# Surrogate-model predictions for known or invented materials (not first-principles results)

At the ML-HSE level, O replacing F in monoclinic Au2CdF8 (P21/c) (remark: further charges may be stable) shows a transition level above valence band (0/-1) of 3.38 eV. At the ML-r²SCAN level, crystalline YZrN2 on top of a-ZrO2 (remark: a learned potential made the glass) shows a unrelaxed work of separation of 2.64 J/m².